1. CuTi(PO4)2 (P21/m), at 300 K: ML-r2SCAN+U κ_lat without phonon-isotope scattering 5 W m⁻¹ K⁻¹
2. Ag contact to GaN (10-10): ML-r2SCAN with HSE06 band edges (remark: this method failed a lab check) electron Schottky barrier 1.4 eV
3. C6H16O4SSn (P-1), C_Sn, in the growth that favours it most: ML-r2SCAN+rVV10 with HSE06 band edges (remark: further charges may be stable) defect formation energy at mid-gap 1.9 eV
4. CuSe2 contact to c-BN (110): ML-r2SCAN with HSE06 band edges (remark: this method failed a lab check) electron Schottky barrier 3.0 eV